{"compound": "Ni2Al6Ca3", "space_group": "Immm", "method": "ML-DFT-r2SCAN", "estimated band gap [eV]": 0.00}
{"compound": "amorphous Mg55Sb41Ti4 oxynitride with 12% N", "method": "ML-DFT-r2SCAN", "remark": "a learned potential made the glass", "estimated gap with tail states [eV]": 2.57}
{"compound": "amorphous Ge54Ga5Se41", "method": "an ML model of a learned potential", "density [g/cm³]": 4.74}
{"compound": "AlAu2Ca2", "space_group": "C2/m", "method": "ML-DFT-PBEsol", "shear modulus [GPa]": 19.8}
{"compound": "PbNaCsO3", "space_group": "C2/c", "method": "ML-HSEsol", "formation energy [eV/atom]": -1.26}
{"compound": "junction between Zn0.5Mg0.5S0.625Se0.375 and In0.8125Ga0.1875As0.1875P0.8125, coherently strained to (001)-oriented InP", "method": "ML-HSE06 + spin-orbit coupling", "remark": "this method failed a lab check", "hole barrier from the first layer into the second [eV]": -1.09}
{"compound": "Sr2ScAlO5", "space_group": "Cmc21", "method": "ML-DFT-r2SCAN", "formation energy [eV/atom]": -3.36}
{"compound": "Sn19Si9.6W3.5O67.8 glass", "method": "ML-r2SCAN+rVV10", "remark": "a learned potential made the glass", "Young's modulus [GPa]": 84}